ML-hybrid DFT (HSE06) gives BaGeSi3O9 (P-6c2) an estimated bandgap of 6.07 eV. ML-r²SCAN+rVV10 gives Cr₆Co₂CuSe₁₂ (C2/m, monoclinic) an estimated bandgap of 0.00 eV. ML-DFT (r2SCAN) gives AlRhTa (Pnma, orthorhombic) an estimated bandgap of 0.00 eV. ML-r²SCAN+rVV10 predicts that monoclinic Pt₃Si(110) on cubic GaSb(110) (remark: this method failed a lab check) has a work of separation of 2.00 J/m2. ML-r²SCAN+rVV10 with HSE06 band edges gives cubic InAs(100) with a tetragonal NbAs(001) overlayer (remark: this method failed a lab check) an electron injection barrier of -0.11 eV. ML-HSEsol gives Mg3HgS4 (P-43m) (remark: without LO-TO splitting) a maximum zone-center phonon frequency (no LO-TO splitting) of 352 cm-1. ML-r²SCAN+rVV10 predicts that amorphous Si38B37K25 oxide (remark: a learned potential made the glass) has an E-modulus of 31.7 GPa. ML-DFT (r2SCAN) predicts that amorphous 98SiO₂–2Sc₂O₃ (mol%) (remark: a learned potential made the glass) has a formation energy of -2.94 eV atom⁻¹. ML-r²SCAN+rVV10 gives amorphous Si₁₃Sc₉Te₆₄S₁₄ (remark: a learned potential made the glass) an E-modulus of 19.3 GPa. ML-DFT (r2SCAN) gives the (110) facet of In₂WTa (I4/mmm, tetragonal) an E_vac − EF of 4.20 eV. ML-r²SCAN with HSE06 band edges predicts that a substitutional Zn impurity at the Ge site in SnCu₂GeS₄ (Pmn2₁, orthorhombic) (growth conditions giving the lowest defect formation energy) (remark: further charges may be stable) has a formation energy with the Fermi level at midgap of 0.62 eV. ML-DFT (r2SCAN) gives amorphous 78.5Bi₂O₃–8.4Ta₂O₅–13.1SiO₂ (mol%) (remark: a learned potential made the glass) a static dielectric constant of 26.0. ML-r²SCAN+rVV10 predicts that amorphous 53.2Lu₂O₃–30.3Al₂O₃–16.5SiO₂ (mol%) (remark: a learned potential made the glass) has an E-modulus of 120 GPa. ML-DFT (r2SCAN) gives Be₂CuBS₄ (Pmc2₁, orthorhombic) an estimated bandgap of 2.71 eV. ML-r²SCAN+rVV10 gives RbAu3SnSi2P6 (P3) a bulk modulus K of 57 GPa. ML-r²SCAN+rVV10 predicts that CuRb₃Cs₂Sb₂ (P4₁22, tetragonal) has an electron effective mass of 0.276 m₀.